monoclinic Au3RhCu2Al2Sc2 [No. 8] was studied in ML-r2SCAN meta-GGA, where its daylight through a 10 nm film equals 29.6 %. Within ML-r2SCAN+U shifted to the HSE06 gap, tetragonal WFeO4F [No. 129] is found to have an onset of direct absorption at 1 per μm of 3.88 eV. Hg3Cs3P2S8 [Fmm2] was studied in ML-r2SCAN meta-GGA, where its minimum lattice thermal conductivity equals 0.301 W/(m K). tetragonal Pt9TaSc2 [No. 123] was studied in ML-r2SCAN meta-GGA, where its lowest plasmon equals 13.5 eV. Within ML-r2SCAN meta-GGA, monoclinic InY2PdBa8 [No. 10] is found to have a reflectance (550 nm) of 50.7 %. Within ML-r2SCAN+U, monoclinic Pb2VS9As2 [No. 14] is found to have a distance to the next valence band of its spin of 0.009 eV. Within ML-r2SCAN+rVV10 shifted to the HSE06 gap, Sb2Te3 [Fdd2] is found to have a refractive index at 589 nm (along c) of 4.90. Within ML-r2SCAN meta-GGA, a (100) slab of monoclinic Ga10Ra3GeO20 [No. 12] (from the bulk band edges) is found to have an electron affinity of 2.12 eV. cubic TiTeCuGa [No. 216] was studied in ML-r2SCAN meta-GGA, where its unscreened plasma energy of free electrons equals 2.28 eV. triclinic Ti5Ho2O13 [No. 2] was studied in ML-r2SCAN+rVV10 (remark: 4f levels left out), where its estimated least direct gap with spin-orbit coupling equals 3.17 eV. orthorhombic Sn3Cu5Ga2Sc5 [No. 52] was studied in ML-r2SCAN meta-GGA, where its lowest plasmon equals 14.1 eV. rhombohedral AuCu2Ti5Sc3 [No. 166] was studied in ML-r2SCAN meta-GGA, where its magnetisation equals 0.018 T.